Estimates, from a fitted model

# ML-estimated fundamental gap [eV]
LiCa3Fe4P5: 0.40
LaAl2Bi2BrO7: 3.31
Gd2Zn2SiO7: 5.23
TeS6.92O0.08Cl2: 2.19
KZn0.31Sn0.69Cl3: 3.70
SrCuSbSe3: 1.43
Nd2Cu3B2PdO11: 2.03
Co2La2O3S2: 1.49
ZrPb0.8Ge0.2O4: 3.18
BaSeF: 2.10
RbY(Te2O5)2: 3.57
H9N6As2F: 5.15
KCe2TlSe4: 1.78
Sr3In2(PO4)4: 4.35
RuSi0.75Ge0.25: 0.23
BaZnSnI2Cl4: 3.30
Sn0.88Zr0.005Sb0.1S0.06Te0.94: 0.33
Zn0.45Mg0.55SO4 (No. 13): 7.33
SnH4Se2O10: 4.36
TbSb2YO8: 4.05
In0.39Bi0.61CuTe2: 0.43
CeSeF: 2.07
In2GeSe: 0.52
Y0.75Sm0.25Cu3Se3: 0.97
FeGaO2: 2.11
BaDy2S4: 2.81
Nd(InTe2)3: 0.65
Pb0.55Sn0.45S: 1.10
AlSiAgSe4: 2.90
Cs2CaAlCr4O14: 2.25
YbBiP2O8: 3.50
Cu0.96Li0.04CSNI0.01: 3.78